These calculated values have been blurred a little, so none is exact.

Checked the approximate r2SCAN meta-GGA dopant segregation energy (interface minus Ge bulk) for the Na interstitial at the interface between Ge and the Si(110) substrate (1.59 × 10¹⁴ atoms per square centimeter) and got about 0.0 eV.
The predicted segregation energy E_seg from the Si0.75Ge0.25 interior for the chlorine interstitial defect at the interface formed by Si0.75Ge0.25 on the (110) face of silicon (1.19 × 10¹⁴ atoms per square centimeter) (remark: the alloy is an ordered stand-in), using approximate HSE06 hybrid DFT, is about -0.06 eV.
Using approximate HSE06 hybrid DFT, we find that the segregation energy E_seg from the GaAs interior for sulfur substituted for arsenic at the interface of Al0.25Ga0.75As grown on GaAs(001) (1.56 × 10¹⁴ atoms per square centimeter) is about -0.1 eV.
Within the approximate HSE06 hybrid DFT approximation, the segregation energy E_seg from the Al0.25Ga0.75N interior for sulfur substituted for nitrogen at the interface of Al0.25Ga0.75N grown on GaN(0001) (2.85 × 10¹⁴ atoms per square centimeter) takes the value -0.13 eV.
The approximate r2SCAN meta-GGA number for the segregation energy E_seg from the GaAs interior of the In0.25Ga0.75As/GaAs(001) heterojunction with an interfacial F interstitial (0.78 × 10¹⁴ atoms per square centimeter) is about -0.2 eV.
When Ge on (111) Si with Sn substitution for either Ge or Si at the interface (1.95 × 10¹⁴ atoms per square centimeter) is treated with approximate HSE06 hybrid DFT, the dopant segregation energy (interface minus Ge bulk) is about -0.11 eV.
Q: What is the approximate r2SCAN meta-GGA segregation energy E_seg from the Al0.25Ga0.75As interior for Sc substituting for Al or Ga at the Al0.25Ga0.75As/GaAs(001) interface (0.78 × 10¹⁴ atoms per square centimeter)? A: 0.01 eV.
Question: For Cd substituting for Al, Ga or In at the In0.5Al0.5P/In0.5Ga0.5P(001) interface (0.78 × 10¹⁴ atoms per square centimeter), what is the segregation energy E_seg from the In0.5Ga0.5P interior in approximate r2SCAN meta-GGA? Answer: 0.0 eV.
